Ra2HBr2F [P4/nmm]
functional: ML-DFT-HSE06
estimated band gap Eg: 4.79 eV